## amorphous HfNbZnOx (Hf:Nb:Zn = 55:35:10)
ML-r²SCAN+rVV10 results
remark: a learned potential made the glass
formation energy: -3.26 eV/atom

## P-3m1 Sc2C(01-11) on C2/m Nb2Se(100)
ML-r²SCAN+rVV10 results
remark: this method failed a lab check
work of separation: 2.01 J/m²

## amorphous Sb–Te–S (49 at.% Sb, 25 at.% Te and 26 at.% S)
ML-r²SCAN+rVV10 results
remark: a learned potential made the glass
formation energy: -0.05 eV/atom

## Sc2Ti3N4 (P-3m1, no. 164)
ML-r²SCAN results
remark: without LO-TO splitting
highest zone-center phonon frequency: 610 cm⁻¹

## K2Cd(SeO3)2 (R-3m, no. 166)
ML-HSE06 results
electronic permittivity: 2.90

## film of tantalum disulfide (0001) on holmium oxide (100)
ML-r²SCAN+rVV10 with HSE06 band edges results
remark: this method failed a lab check; 4f levels left out
electron barrier: 3.26 eV

## KTaBr6 (F-43m)
ML-r²SCAN+rVV10 results
hole mass: 1.61 m_e

## titanium(0001)/tantalum pentoxide (100) interface
ML-r²SCAN+rVV10 with HSE06 band edges results
electron barrier: 0.77 eV